Surrogate-model predictions

## Cmce KO(110) on P42/mnm SnO2(110)
ML-r2SCAN+rVV10 results
ideal work of separation: 1.56 J/m2